This document contains no calculations or measurements, only machine-learned estimates of what each named method would give. Some random noise has been added.

When the Au_In substitutional defect immediately neighbouring a vacant O site in crystalline InGaZnO4, with Ga and Zn ordered in rows (remark: all defects neutral) is treated with ML-HSE06, the binding energy is 2.5 eV.
Result for rhombohedral LaAlO3 with Y occupying one La site sitting right next to the Nb-on-Al substitution, ML-HSE06 level, binding energy (energy released when two neutral defects form a neutral pair): 0.8 eV.
Estimated neutral-pair binding energy for the nearest-neighbour configuration of a single Fe interstitial and one Bi atom in place of a host W atom in WSe2 (P63/mmc) (ML-HSE06): 1.68 eV.
For a pair of adjacent defects in bulk hexagonal BN comprising one Si atom in place of a host N atom and the Cu_i defect, ML-HSE06 gives the complex binding energy (sum of the two neutral formation energies minus that of the neutral pair) as 3.7 eV.
Checked the ML-HSE06 pair binding energy for a defect pair in Sc2O3 (Ia-3) with an extra S atom between lattice sites next to Se substituting for O (remark: all defects neutral) and got about 0.48 eV.
